Crystal	Space group	Theory	Estimated E_g [eV]
CuGa(SO4)2	C2/m	ML-HSE06	3.7
PbGe2Te4	R-3m	ML-HSE06	0.0
RbZn2InS4	R32	ML-HSE06	3.0
K15AgAl16O32	R-3m	ML-HSE06	4.3